Neural-network predictions for real and hypothetical materials (not calculations).

1. a-Si12.8Al9.3Mg8.9W7.7O41.1N20.2: ML-r2SCAN with HSE06's shift (remark: a learned potential made the glass; this method failed a lab check) estimated Eg (Tauc) 3.98 eV
2. In2Cu2Te2SeS [I212121]: ML-HSEsol electronic dielectric constant 8.9
3. crystalline HfMoC2 on an amorphous Al2O3 substrate, interfacial oxygen 7 nm⁻²: ML-DFT (r2SCAN) (remark: a learned potential made the glass) unrelaxed interfacial separation energy per unit area 2.08 J m-2
4. MgZnGe2P4 [I-4], V_Zn center: ML-hybrid DFT (HSE06) (remark: further charges may be stable) (+/0) level relative to the valence band maximum 0.50 eV
5. C16H8F3NbS3 [P-1]: ML-r2SCAN+rVV10 electron band mass 6.0 m_0
6. W [Im-3m], dilute V solute: ML-DFT (r2SCAN) enthalpy of solution from the pure element -0.37 eV
7. YTe [Fm-3m], Te and Y on each other's sites, charge: 0: ML-r2SCAN+rVV10 total energy change on exchanging the positions of two nearby atoms 6.33 eV
8. GdBiBr6 [R3]: ML-DFT-PBEsol bulk modulus B 8.4 GPa
9. PbGeO3/KTaO3 heterostructure, strained to SrTiO3 (001): an ML model of a dielectric-dependent hybrid with spin–orbit coupling (remark: this method failed a lab check) conduction-band edge of KTaO3 above that of PbGeO3 1.94 eV
10. In0.125Al0.6875Ga0.1875N/Mg0.375Cd0.125Zn0.5O heterostructure, strained to ZnO (10−10): ML-HSE06 with spin–orbit coupling (remark: this method failed a lab check) valence-band edge of In0.125Al0.6875Ga0.1875N above that of Mg0.375Cd0.125Zn0.5O 0.00 eV
11. amorphous tin indium yttrium oxide (Sn0.67In0.28Y0.05O1.835): ML-r2SCAN+rVV10 (remark: a learned potential made the glass) energy of formation -1.85 eV/atom
12. KSnBr3 [Cmcm], (001) surface: ML-r2SCAN+rVV10 ionisation energy 5.96 eV
13. a-Te-Ge-Ga (33 at.% Ge and 15 at.% Ga, balance Te): ML-r2SCAN+D3 (remark: a learned potential made the glass) estimated E_gap (excl. tail states) 1.08 eV
14. Hf5Zr15O37S (01-3) surface [P1]: ML-DFT (r2SCAN) surface energy γ 1.28 J m-2
15. Sr4Au5Ge2 [P2/m]: ML-DFT (r2SCAN) bulk modulus B 51.7 GPa
16. Ba8Sr3LaGa8 [P3]: ML-DFT (r2SCAN) Drude plasma frequency 1.54 eV
17. NbRh on ZnS(001): ML-DFT (r2SCAN) γ_int 0.65 J m-2
18. CsScSe2 (110) surface [I-42d]: ML-DFT (r2SCAN) ionisation energy 5.13 eV
19. amorphous As20Se47S33: ML-r2SCAN with HSE06's shift (remark: a learned potential made the glass; this method failed a lab check) estimated Eg (Tauc) 1.71 eV
20. Y9Ti27Pd3N31 [P4mm]: ML-DFT (r2SCAN) estimated bandgap energy 0.00 eV
21. Pb2Ge3O8 [C2/c], Sb_Ge center, growth conditions giving the lowest defect formation energy: ML-r2SCAN with HSE06 band edges (remark: further charges may be stable) defect formation energy at mid-gap 0.80 eV
22. Ho4GeP2Se (201) surface [P2/m]: ML-DFT (r2SCAN) surface energy γ 0.87 J m-2
23. Ti3RuTe6 [R-3]: ML-DFT (r2SCAN) Drude plasma frequency 1.78 eV
24. Zr6Te9Pd20Br20 [I-42d]: ML-r2SCAN+rVV10 electron band mass 1.57 m_0
25. amorphous SiO2/HfO2 stack with an oxide layer whose cations are 75% niobium and 25% tantalum: ML-DFT (r2SCAN) (remark: a learned potential made the glass; this method failed a lab check; the HfO2 is largely crystalline) threshold voltage shift ΔVth -0.232 V
26. Tl3Sc on an amorphous ZrO2 substrate: ML-DFT (r2SCAN) (remark: a learned potential made the glass) unrelaxed interfacial separation energy per unit area 1.73 J m-2
27. film of Pt3Si(10-1) on PtF4(010): ML-r2SCAN+rVV10 with HSE06 band edges (remark: this method failed a lab check) electron Schottky barrier 1.15 eV
28. two-layer SnNbS4: ML-r2SCAN+rVV10 (remark: this method failed a lab check) separation work 0.310 J m-2
29. Pa2Np2S7 [Cm]: ML-hybrid DFT (HSE06) estimated bandgap energy 0.07 eV
30. Sb4TeO5 [Pmn21]: ML-r2SCAN+D4, without spin-orbit coupling, averaged at 300 K, over all directions avg. mh* 0.88 m_0
31. Y6Cu5 (130) surface [Immm]: ML-DFT (r2SCAN) surface energy γ 1.16 J m-2
32. CrCl3(0001) deposited on TiS3(001), fit 2: ML-r2SCAN+rVV10 (remark: this method failed a lab check) interface separation energy 0.25 J m-2